Surrogate-model predictions

Task: estimate the ML-HSE result for Si on La's site next to interstitial C in hexagonal La2O3 (P-3m1).
Answer: binding energy E_b (positive if bound) for Fermi energy at the conduction band edge 1.61 eV

Task: estimate the ML-HSE result for a Mn–Mn defect pair (Mn_Ga–Mn_Ga) in wurtzite GaN (P6₃mc, no. 186) (remark: shallow levels aren't counted).
Answer: trap depth E_c − E_t (1−/2−) 0.9 eV

Task: estimate the surrogate HSE result for a Be–Cl defect pair (Be_Mg–Cl_O) in rock-salt MgO.
Answer: binding energy E_b (positive if bound) for (Be_Mg–Cl_O)⁰ from Be_Mg¹⁻ + Cl_O¹⁺ 1.55 eV

Task: estimate the ML-r²SCAN result for diffusion of interstitial Co in polar orthorhombic HfO₂ (Pca2₁, no. 29) (+1 charge state).
Answer: migration barrier 2.19 eV